Estimates for ideal, clean interfaces

Crystal	Functional	Remark	Work of separation W_sep [J m⁻²]
β-silicon nitride-structured silicon nitride (0001)–iron(110) interface	surrogate r2SCAN+rVV10	this method failed its lab check	3
film of tetragonal yttrium phosphate (100) on orthorhombic strontium yttrium oxide (100)	surrogate r2SCAN+rVV10	-	1
film of orthorhombic Pt₂Ge₃(100) on cubic KHgF₃(110)	surrogate r2SCAN+rVV10	this method failed a lab check: work of separation	2
Ti-terminated calcium titanate (010)–vanadium(110) interface	surrogate r2SCAN+rVV10	this method failed a lab check: a work of adhesion's change between two substrates	2.8
Fm-3m ErSb(100) on Pm-3m VRh3(100)	surrogate r2SCAN+rVV10	-	3
film of orthorhombic Ba₂ZnSb₂(010) on cubic sodium fluoride (100)	surrogate r2SCAN+rVV10	-	0.4
C2/m TaAs2(10-1) on Pmmn TaNi3(100)	surrogate r2SCAN+rVV10	-	2.8
film of cubic barium telluride (100) on hafnium oxide (001) (Pbca)	surrogate r2SCAN+rVV10	-	0.8